Q: What does ML-r²SCAN give for PrOI (P4/nmm)?
A: The frequency of the highest polar LO mode is 523 1/cm.